Compound, Space group, Theory, Remark, Result
In₂FeMnO₆, R3m, ML-PBEsol+U, -, electronic contribution to the dielectric constant 6.51
lithium chloride (001)/copper(001) interface, -, ML-r2SCAN+rVV10, this method failed a lab check, work of interfacial separation per unit area 0.41 J/m²
Zn₂₃Y₃Ge₉, P2₁2₁2₁, ML-r²SCAN, -, shear modulus 41.0 GPa
AlP₀.₁₂₅As₀.₈₇₅/InP₀.₆₂₅As₀.₃₇₅ heterostructure on In₀.₅₆₂₅Al₀.₄₃₇₅As(001), -, ML-HSE06 + spin-orbit coupling, this method failed a lab check, barrier height for electrons going from AlAs₀.₈₇₅P₀.₁₂₅ to InAs₀.₃₇₅P₀.₆₂₅ -0.44 eV
In₀.₀₆₂₅Al₀.₂₅Ga₀.₆₈₇₅N/gallium nitride heterostructure on Al₀.₁₈₇₅Ga₀.₈₁₂₅N(0001), -, ML-HSE06 + spin-orbit coupling, this method failed a lab check, barrier height for electrons going from In₀.₀₆₂₅Al₀.₂₅Ga₀.₆₈₇₅N to GaN -0.09 eV
Pt with Rh in solid solution (750 K), -, ML-r²SCAN, -, grain boundary segregation free energy 0.06 eV
CoGa₃/AlGaN₂(0001̄) contact, -, ML-r2SCAN with HSE06 band edges, this method failed a lab check, Schottky barrier to the conduction band 1.86 eV
V₂TiMgHf₅O₄, Cmc2₁, ML-r²SCAN, -, formation energy -1.76 eV per atom